Values estimated by a neural network for possibly hypothetical materials (not calculations).

With ML-PBEsol, we obtain for TeRu5W4 (space group Amm2) a magnetic moment of 0.00 μB per atom.

Calculations on hexagonal Zr5Si3(10-10) on top of cubic CaSe(100) with ML-r2SCAN+rVV10 yield an interface dipole of 1.1 eV.

With ML-r²SCAN, we obtain for Sc8OTe4S3 (space group R-3m) a permittivity at 633 nm (ε2) of 11.

With ML-r²SCAN, we obtain for Tm2Tl3BiPb6O18 (space group R-3) a mean longitudinal polar phonon of 47 meV.

Calculations on Sr2IrPd3Ga4 (space group P-4m2) with ML-r²SCAN yield an elastic constant (C11) of 136 GPa.

With ML-r2SCAN+rVV10 with HSE06 band edges, we obtain for tetragonal Pb2ZrTiO6(100) [perovskite (110)] deposited on orthorhombic MgSiN2(100) a conduction offset (film less substrate) of -2.6 eV.

Calculations on Ir2HfIn (space group I4/mmm) with ML-r²SCAN yield an elastic constant (C44) of 116 GPa.

With ML-HSE06, we obtain for NdIn(PO4)2 (space group P-3) a birefringence of 0.03.